Surrogate-model predictions

Calculations on P42/mnm MgF2(100) on Pnnm PtO2(100) with ML-predicted r2SCAN+rVV10 yield an ideal work of separation (W_sep) of 2.45 J/m2.
Calculations on the orthorhombic TaNi3(010)/monoclinic HgCdO2(010) interface with ML-predicted r2SCAN+rVV10 (remark: this method failed a lab check: work of separation) yield an ideal work of separation (W_sep) of 3.25 J/m2.
With ML-predicted r2SCAN+rVV10, we obtain for Pa-3 PtAs2(100) on Fm-3m KF(100) an ideal work of separation (W_sep) of 0.24 J/m2.
With ML-predicted r2SCAN+rVV10, we obtain for the cubic YPd3(110)/rhombohedral Ti5Al2C3(0001) interface an ideal work of separation (W_sep) of 4.28 J/m2.
With ML-predicted r2SCAN+rVV10, we obtain for the L21 Co2FeSi(100)/orthorhombic Bi2TeO6(010) interface (remark: this method failed a lab check: work of separation) an ideal work of separation (W_sep) of 3.68 J/m2.
Calculations on CuAu(101) on OsO2(110) (rutile structure) with ML-predicted r2SCAN+rVV10 (remark: this method has passed no lab check, and failed one on pairs that react) yield a separation work of 1.59 J/m2.
Calculations on the cubic Ta3Al2C(110)/tetragonal TiAl(101) interface with ML-predicted r2SCAN+rVV10 yield an ideal work of separation (W_sep) of 3.76 J/m2.
Calculations on Cu(111) deposited on TiAl-ended Ti3AlC(111) with ML-predicted r2SCAN+rVV10 (remark: this method has passed no lab check, and failed one on pairs that react) yield a separation work of 3.69 J/m2.
With ML-predicted r2SCAN+rVV10, we obtain for Pm-3m SrMg(111) on Pm-3m LaZn(110) an ideal work of separation (W_sep) of 1.44 J/m2.
Calculations on the β′-TaRu(101)/orthorhombic Pd3S(111) interface with ML-predicted r2SCAN+rVV10 yield an ideal work of separation (W_sep) of 3.95 J/m2.
With ML-predicted r2SCAN+rVV10, we obtain for P63/mmc Ti3AlC2(0001) on Pca21 ZrO2(100) (remark: this method failed a lab check: work of separation) an ideal work of separation (W_sep) of 3.32 J/m2.
Calculations on the cubic ZrMo2(111)/cubic LaSb(100) interface with ML-predicted r2SCAN+rVV10 yield an ideal work of separation (W_sep) of 2.45 J/m2.
Calculations on the cubic HfRu(111)/rutile RuO2(100) interface with ML-predicted r2SCAN+rVV10 yield an ideal work of separation (W_sep) of 3.72 J/m2.
Calculations on I41/a HfGeO4(001) on I4/mmm Ca4Bi2O(001) with ML-predicted r2SCAN+rVV10 yield an ideal work of separation (W_sep) of 0.77 J/m2.
Calculations on the orthorhombic SrNbO3(100)/orthorhombic BaMgF4(010) interface with ML-predicted r2SCAN+rVV10 (remark: this method failed a lab check: work of separation) yield an ideal work of separation (W_sep) of 0.86 J/m2.
Calculations on Ag(111) deposited on Mo2N(101) with ML-predicted r2SCAN+rVV10 (remark: this method has passed no lab check, and failed one on pairs that react) yield a separation work of 2.09 J/m2.
With ML-predicted r2SCAN+rVV10, we obtain for AgMg(110) deposited on α-silicon nitride-structured Si3N4(10−10) (remark: this method failed its lab check) a separation work of 2.22 J/m2.
With ML-predicted r2SCAN+rVV10, we obtain for the hexagonal BeO(11-20)/cubic Li2Te(110) interface an ideal work of separation (W_sep) of 0.29 J/m2.
With ML-predicted r2SCAN+rVV10, we obtain for the fcc Co(100)/tetragonal Fe2B(101) interface an ideal work of separation (W_sep) of 4.7 J/m2.
Calculations on I41md NbP(101) on Pm-3m PrHg(100) with ML-predicted r2SCAN+rVV10 yield an ideal work of separation (W_sep) of 3.19 J/m2.
With ML-predicted r2SCAN+rVV10, we obtain for the hexagonal TaS2(0001)/cubic SnTe(100) interface (remark: this method failed a lab check: work of separation) an ideal work of separation (W_sep) of 0.61 J/m2.
With ML-predicted r2SCAN+rVV10, we obtain for Pm-3m HoHg(100) on I-43d Y2C3(100) an ideal work of separation (W_sep) of 2.77 J/m2.
Calculations on the orthorhombic YSi(111)/tetragonal Zr3Te(110) interface with ML-predicted r2SCAN+rVV10 yield an ideal work of separation (W_sep) of 2.96 J/m2.
With ML-predicted r2SCAN+rVV10, we obtain for the cubic ZnSe(100)/tetragonal KAlF4(001) interface an ideal work of separation (W_sep) of 0.2 J/m2.